Estimates, from a fitted model

Columns: ML-estimated static dielectric constant; ML-estimated bulk modulus [gigapascals]; ML-estimated Debye temperature Θ_D [kelvin]
Pr2CdO4: 23.4, 119, 340
LaH2FO2: 12.2, 65, 350
Sr3Nb2CuO9: 32.4, 142, 420
Cs$_2$O$_7$W$_2$: 17.2, 39.6, 220
As$_2$CaGa$_2$O$_7$: 8.6, 57, 330
Sr4GdB3O10: 10.7, 91, 410
CsO$_6$PrSi$_2$ (P$\bar{1}$): 9.6, 56, 340
Cd$_2$GeLiP$_3$: 15.0, 58, 310